# Properties predicted by machine learning for possibly hypothetical materials (not simulated directly)

Q: What does an ML model of the study of adsorption in HSE06+D4 (starting from r²SCAN's structures) give for the (01-12) surface of La2Sn3Te6 (space group R-3m)?
A: The adsorption energy of S by HSE06+D4 is -0.16 eV.

Task: estimate the ML-RPBE result for the In3Al(111) surface (space group Pm-3m, #221).
Answer: adsorption energy of H by RPBE 0.38 eV

Task: estimate the ML-RPBE result for the (310) surface of Y2AlGe2 (space group P4/mbm).
Answer: adsorption energy of N by RPBE -1.35 eV

Q: What does ML-DFT-r2SCAN give for the Ti2NbB4(010) surface (space group Imm2, #44)?
A: The adsorption energy of H by r2SCAN is -1.14 eV.

Q: What does ML-RPBE give for the (100) surface of Sm3BCN4 (space group Imm2)?
A: The adsorption energy of C by RPBE is 3.06 eV.

Q: What does an ML model of the study of adsorption in HSE06+D4 (starting from r²SCAN's structures) give for the (010) surface of Lu2Ni2In (space group Cmmm)?
A: The adsorption energy of Cl by HSE06+D4 is -2.71 eV.

Task: estimate the ML model of the study of adsorption in HSE06+D4 (starting from r²SCAN's structures) result for the Hf3CuIn3(001) surface (space group C2/m, #12).
Answer: adsorption energy of O by HSE06+D4 -1.68 eV

Q: What does ML-RPBE give for the SbIn3(110) surface (space group I-4, #82)?
A: The adsorption energy of S by RPBE is -0.17 eV.